Within ML-r²SCAN+rVV10, Ru(10-10) on top of MoB2(01-12) (remark: this method failed a lab check) is found to have a work of separation of 4.9 J/m². Within ML-r²SCAN+rVV10, PdCoO2(01-12) on top of AgAlSe2(110) (remark: this method failed a lab check) is found to have a work of separation of 1.1 J/m². TaON(100) on top of LiF(100) was studied in ML-r²SCAN+rVV10 (remark: this method failed a lab check), where its work of separation equals 0.6 J/m². Within ML-r²SCAN+rVV10, Cmcm ZrSi2(001) on I-42d SiO2(001) (remark: this method failed a lab check) is found to have a work of separation of 1.7 J/m². HfMo2(111) on top of Yb(100) was studied in ML-r²SCAN+rVV10 (remark: this method failed a lab check), where its work of separation equals 3.2 J/m². Hf(0001) on top of RbBr(110) was studied in ML-r²SCAN+rVV10 (remark: this method failed a lab check), where its work of separation equals 0.6 J/m². Within ML-r²SCAN+rVV10, MoN(10-11) on top of NbBO4(110), lattice match 2 (remark: this method failed a lab check) is found to have a work of separation of 2.1 J/m². BaAg5(0001) on top of Ir(100), lattice match 2 was studied in ML-r²SCAN+rVV10 (remark: this method failed a lab check), where its work of separation equals 3.2 J/m². Within ML-r²SCAN+rVV10, Cd2GeAs4(100) on top of Ge2Sb2Te5(0001) (remark: this method failed a lab check) is found to have a work of separation of 0.3 J/m². WP2(010) on top of Nb(110), lattice match 3 was studied in ML-r²SCAN+rVV10 (remark: this method failed a lab check), where its work of separation equals 3.6 J/m². Within ML-r²SCAN+rVV10, RbYS2(10-11) on top of rhombohedral Al2O3(0001), lattice match 2 (remark: this method failed a lab check) is found to have a work of separation of 0.9 J/m². Within ML-r²SCAN+rVV10, Fm-3m BaS(100) on C2/c Lu2SiO5(11-1) (remark: this method failed a lab check) is found to have a work of separation of 0.9 J/m².